Machine-learning estimates, not calculations

estimated r2SCAN+rVV10 gives I-4 ZnGa2Se4(100) on P2/c ZnWO4(010) a work of separation of 0.22 J/m^2.
estimated r2SCAN+rVV10 predicts that cubic Nb(111) on cubic C(100) (remark: this method failed a lab check: work of separation) has a work of separation of 5.52 J/m^2.